Machine-learning estimates, not calculations

With ML-HSE06, we obtain for La on Ga's site next to interstitial H in CuAu-I ordered InGaAs2 (P-4m2) (an ordered alloy) a binding energy (neutral defects, positive if bound) of 0.27 eV.

Calculations on the Be_La-Cl_i complex in rhombohedral lanthanum aluminium oxide with ML-HSE06 yield a binding energy ((Be_La–Cl_i)^{0} formed from Be_La^{-} + Cl_i^{+}, positive if bound) of 1.62 eV.

With ML-predicted HSE06, we obtain for the Al_In-H_i complex in bixbyite diindium trioxide a binding energy (Fermi energy at the conduction band edge, positive if bound) of 0.23 eV.

With ML-estimated HSE06, we obtain for Ta on Si's site next to Zn on Si's site in beta-Si3N4 (P63/m) a binding energy ((Ta_Si–Zn_Si)^{+} formed from Ta_Si^{+} + Zn_Si^{0}, positive if bound) of 0.49 eV.

Calculations on Nb on Zr's site next to Si on O's site in monoclinic ZrO2 (P21/c) with surrogate HSE06 yield a binding energy ((Nb_Zr–Si_O)^{5+} formed from Nb_Zr^{+} + Si_O^{4+}, positive if bound) of -0.19 eV.

Calculations on the F_C-Sb_C complex in cubic diamond (carbon) with ML-predicted HSE06 yield a binding energy ((F_C–Sb_C)^{2-} formed from F_C^{2-} + Sb_C^{+} + e⁻, positive if bound) of 6.58 eV.

Calculations on the Sc_Si-Sn_Si complex in zircon (ZrSiO4) with estimated HSE06 yield a binding energy ((Sc_Si–Sn_Si)^{-} formed from Sc_Si^{-} + Sn_Si^{0}, positive if bound) of -0.05 eV.

Calculations on the Lu_Ga-Si_Ga complex in zincblende gallium monophosphide with ML-predicted HSE06 yield a binding energy (neutral defects, positive if bound) of 0.09 eV.

Calculations on the Sb_C-F_i complex in 4H-carborundum with surrogate HSE06 yield a binding energy ((Sb_C–F_i)^{2+} formed from Sb_C^{+} + F_i^{+}, positive if bound) of 0.15 eV.

With ML-estimated HSE06, we obtain for In on Mo's site next to O on S's site in 2H-MoS2 (P63/mmc) a binding energy (neutral defects, positive if bound) of 0.36 eV.

With ML-estimated HSE06, we obtain for the Hf_Zn-In_Zn complex in wurtzite zinc monoxide a binding energy (Fermi energy at the valence band edge, positive if bound) of -0.87 eV.

Calculations on the Br_Ge-Zn_Ge complex in diamond-cubic germanium with estimated HSE06 yield a binding energy ((Br_Ge–Zn_Ge)^{+} formed from Br_Ge^{3+} + Zn_Ge^{2-}, positive if bound) of 2.15 eV.

Calculations on the Ca_Sn-Si_Sn complex in rutile tin(IV) oxide (P42/mnm, no. 136) with ML-HSE06 yield a binding energy (neutral defects, positive if bound) of 1.09 eV.

With ML-predicted HSE06, we obtain for the S_Te-Sn_Zn complex in cubic zinc telluride a binding energy ((S_Te–Sn_Zn)^{0} formed from S_Te^{0} + Sn_Zn^{0}, positive if bound) of 0.44 eV.

With ML-HSE06, we obtain for the Mg_Hf-W_Zr complex in HfZrO4 (hafnium zirconate) (Pc, no. 7) (ordered mixed crystal) a binding energy ((Mg_Hf–W_Zr)^{0} formed from Mg_Hf^{2-} + W_Zr^{2+}, positive if bound) of 0.93 eV.

With surrogate HSE06, we obtain for the Ca_La-Sn_La complex in hexagonal lanthanum sesquioxide a binding energy ((Ca_La–Sn_La)^{4-} formed from Ca_La^{-} + Sn_La^{3-}, positive if bound) of -0.18 eV.

With ML-estimated HSE06, we obtain for the Br_N-v_N complex in wurtzite aluminium nitride a binding energy ((Br_N–v_N)^{0} formed from Br_N^{0} + v_N^{0}, positive if bound) of 1.79 eV.

With surrogate HSE06, we obtain for Pd on Si's site next to interstitial Li in diamond cubic Si (Fd-3m) a binding energy ((Pd_Si–Li_i)^{+} formed from Pd_Si^{0} + Li_i^{+}, positive if bound) of 0.32 eV.

With estimated HSE06, we obtain for the O_S-Si_W complex in 2H-tungsten(IV) sulfide (P63/mmc, no. 194) a binding energy ((O_S–Si_W)^{-} formed from O_S^{0} + Si_W^{-}, positive if bound) of 0.21 eV.

With ML-HSE06, we obtain for the Cl_O-Sc_Al complex in theta-aluminum(III) oxide a binding energy ((Cl_O–Sc_Al)^{-} formed from Cl_O^{-} + Sc_Al^{0}, positive if bound) of 0.47 eV.

With ML-predicted HSE06, we obtain for Be on Ge's site next to N on O's site in rutile GeO2 (P42/mnm) a binding energy ((Be_Ge–N_O)^{4+} formed from Be_Ge^{0} + N_O^{4+}, positive if bound) of 3.97 eV.

With surrogate HSE06, we obtain for the P_Hf-Li_i complex in m-hafnium(IV) oxide a binding energy ((P_Hf–Li_i)^{0} formed from P_Hf^{-} + Li_i^{+}, positive if bound) of 0.98 eV.

Calculations on the Fe_Si-Sn_Si complex in α-quartz silicon(IV) oxide (P3221, no. 154) with ML-estimated HSE06 yield a binding energy ((Fe_Si–Sn_Si)^{0} formed from Fe_Si^{0} + Sn_Si^{0}, positive if bound) of 0.18 eV.

With surrogate HSE06, we obtain for the Re_Ga-Cu_i complex in zincblende gallium monoarsenide a binding energy ((Re_Ga–Cu_i)^{+} formed from Re_Ga^{0} + Cu_i^{+}, positive if bound) of 0.4 eV.